A machine-learned model estimated all of the following values to approximate the stated functional; they are not calculations or measurements. Some random noise has been added.

With exchange and correlation described by ML-estimated r2SCAN, the dopant segregation energy (positive if the dopant prefers the semiconductor interior to every interface site) for Ag at an interstitial site at the VSi2/Ge(110) interface (remark: an idealized interface) is -2.2 eV.
The entry for PdH on Ge(110) with the Al_Ge substitutional defect at the interface (remark: an idealized interface) records the ML-estimated r2SCAN segregation energy (energy change on moving the dopant from inside the semiconductor to its most stable interface site) as -1.1 eV.
The interfacial segregation energy obtained with ML-estimated r2SCAN for Te on the Si sublattice located at the SiGe(110)/Hf2Cu boundary (remark: an idealized interface) is -2.1 eV.
For the interface segregation energy (referenced to the dopant inside the semiconductor, negative if the best interface site attracts it) for one Be atom in place of a host Si atom at the SiGe(001) face beneath a layer of Ga (remark: an idealized interface), the ML-estimated r2SCAN value is about -0.1 eV.
This section concerns an extra Ti atom between lattice sites where Pt meets Ge(001) (remark: an idealized interface), whose dopant segregation energy in ML-estimated r2SCAN is about -3.21 eV.
Modelling one Pt atom in an interstitial position sitting between the PtSi film and the Ge(111) surface (remark: an idealized interface) with ML-estimated r2SCAN, one finds that the segregation energy is -1.6 eV.
For an interstitial Ti atom at the junction of TaS2 (relaxed from COD 9007815) and Si(001) (remark: an idealized interface), we find the ML-estimated r2SCAN segregation energy (energy change on moving the dopant from inside the semiconductor to its most stable interface site) to be about -3.7 eV.
The ML-estimated r2SCAN prediction for the interface segregation energy (lowest-energy interface site minus semiconductor bulk site) of a single Zn atom replacing Si at the interface of La on Si(001) (remark: an idealized interface) is about -2.3 eV.
The segregation energy for Zn substituting for Si placed at the Ti0.8B0.2O1.63N0.18-on-SiGe(001) interface (remark: an idealized interface; a learned potential made the glass), according to ML-estimated r2SCAN, is -0.3 eV.
Checked the ML-estimated r2SCAN best-site segregation energy (interface minus semiconductor interior) for Ni at an interstitial site sitting between the Cr film and the Ge(001) surface (remark: an idealized interface) and got -2.51 eV.
For O at an interstitial site at the plane of contact between NiSi and SiGe(001) (remark: an idealized interface), the bulk-to-interface transfer energy (dopant energy at the best interface site minus that in the semiconductor) expected from ML-estimated r2SCAN is about -2.02 eV.
The ML-estimated r2SCAN value of the best-site segregation energy for interstitial Na at the Sr5Ge3/Si(110) interface (remark: an idealized interface) is -1.0 eV.
In this work, the dopant segregation energy (best interface site relative to the semiconductor interior, negative if the interface is preferred) for Cl at an interstitial site sitting between the NiP (relaxed from COD 1537574) film and the Si(110) surface (remark: an idealized interface) at the ML-estimated r2SCAN level is -1.5 eV.
Next is substitutional C on the Ge site at the interface of Ge(001) with an overlayer of WSi2 (remark: an idealized interface), where ML-estimated r2SCAN puts the segregation energy (final minus initial energy as the dopant leaves the semiconductor interior for the best interface site) at about -1.4 eV.
For a system consisting of an interface between HfGe and Si(111) containing the S_i defect (remark: an idealized interface), the ML-estimated r2SCAN segregation energy per atom (most stable interface position minus a position inside the semiconductor) is -1.8 eV.
The segregation energy (dopant energy at the best interface site minus that inside the semiconductor) that ML-estimated r2SCAN assigns to O at an interstitial site at the plane of contact between Sn and Si(001) (remark: an idealized interface) is about -0.23 eV.
